| Formula | Theory | Remark | Valence band discontinuity ΔEv (positive if higher in the film) [eV] |
|---|---|---|---|
| cubic MgSe₂(100) deposited on tetragonal BaTiO₃(210) | ML-r2SCAN+rVV10 with HSE06 band edges | - | 2.0 |
| orthorhombic DyCl₃(001) deposited on tetragonal Bi₂O₂Se(101) | ML-r2SCAN+rVV10 with HSE06 band edges | 4f levels left out | -3.7 |
| tetragonal Ga₂AsP(001) [zincblende (100)] deposited on tetragonal K₂HgO₂(001) | ML-r2SCAN+rVV10 with HSE06 band edges | - | 2.7 |
| cubic SrO(100) deposited on cubic GaN(100) | ML-r2SCAN+rVV10 with HSE06 band edges | - | -1.5 |
| rhombohedral Sb₂Te₂Se(0001) deposited on rhombohedral MgCO₃(10-14) | ML-r2SCAN+rVV10 with HSE06 band edges | - | 3.8 |
| cubic AlAs(110) deposited on tetragonal ZnAl₂Te₄(100), lattice match 3 | ML-r2SCAN+rVV10 with HSE06 band edges | - | 0.2 |
| cubic Sc₂O₃(100) deposited on orthorhombic Bi₂O₂S(110) | ML-r2SCAN+rVV10 with HSE06 band edges | - | -1.8 |
| rhombohedral SrCN₂(11-20) deposited on monoclinic As₂Se₃(010) | ML-r2SCAN+rVV10 with HSE06 band edges | - | 0.0 |
| P63mc CdSe(10-10) on I41/amd ThSiO4(110) | ML-r2SCAN+rVV10 with HSE06 band edges | - | 2.8 |
| tetragonal CaMoO₄(112) deposited on cubic Si(110) | ML-r2SCAN+rVV10 with HSE06 band edges | - | -4.1 |
| tetragonal NdOBr(001) deposited on tetragonal AgGaS₂(101) | ML-r2SCAN+rVV10 with HSE06 band edges | 4f levels left out | -1.7 |
| hexagonal K₃Bi(0001) deposited on orthorhombic GeAsSe(001) | ML-r2SCAN+rVV10 with HSE06 band edges | - | 1.7 |
| trigonal Se(10-10) deposited on monoclinic TiS₃(001) | ML-r2SCAN+rVV10 with HSE06 band edges | - | 0.4 |
| cubic AlAs(110) deposited on tetragonal CuGaSe₂(101) | ML-r2SCAN+rVV10 with HSE06 band edges | - | -0.2 |
| Pm-3m CsPbBr3(110) on Pnma BiCuS2(001) | ML-r2SCAN+rVV10 with HSE06 band edges | - | 0.6 |
| orthorhombic LaYO₃(001) deposited on orthorhombic CoAsS(120) | ML-r2SCAN+rVV10 with HSE06 band edges | - | -1.7 |